ML-r²SCAN predicts that a-Si0.63Al0.24Ta0.13O1.589N0.237 (remark: a learned potential made the glass) has an estimated gap with tail states of 3.10 eV. ML-r²SCAN gives LaTe3Ir3Pd5 (space group R-3) an electrical resistivity at 300 K of 98 μΩ·cm. ML-r2SCAN+rVV10 with HSE06 band edges gives Pb(001) on Li2O(110) (antifluorite structure) an n-SBH of 3.84 eV. ML-r2SCAN+rVV10 gives rock-salt PaN (100) on a C49 ZrSi2 (010) substrate (remark: this method failed a lab check) an interface separation energy of 3.25 J/m2.